Q: What does ML-r2SCAN with HSE06 band edges give for a LaPd5 contact to GaN (10-10) (remark: this method failed a lab check)?
A: The electron barrier is 1.3 eV.

Task: estimate the ML-HSE06 with spin–orbit coupling result for the ZnS0.9375Se0.0625/ZnS0.6875Se0.0625Te0.25 heterojunction, strained to Zn0.6875Mg0.3125Se (001) (remark: this method failed a lab check).
Answer: hole barrier from the first layer into the second -0.6 eV

Task: estimate the ML-PBEsol result for the orthorhombic Zr5Cu3Te2Pt5Rh5(111) surface (Fmmm).
Answer: work function 4.3 eV

Task: estimate the ML-r2SCAN result for the orthorhombic TaZrLi8Si3B4(100) surface (Pnma).
Answer: surface energy 0.7 J/m²

Task: estimate the ML-r2SCAN result for orthorhombic AgY2Ge (Amm2).
Answer: plasma frequency 2.6 eV

Task: estimate the ML-r2SCAN+rVV10 with HSE06 band edges result for single-layer SnS in contact with Al (111) (remark: this method failed a lab check).
Answer: electron barrier 0.8 eV

Task: estimate the ML-r2SCAN result for monoclinic RuCa2SbO6 (P21/c).
Answer: hole mass 6 m_e

Q: What does ML-r2SCAN+rVV10 give for trigonal PbSrLi2Sb2 (P-3m1)?
A: The formation energy is -0.7 eV per atom.